| Crystal | Symmetry | Functional | Shear modulus of elasticity [GPa] |
|---|---|---|---|
| Fe4Ga20Ti3Sc | Cmmm | ML-r²SCAN | 68 |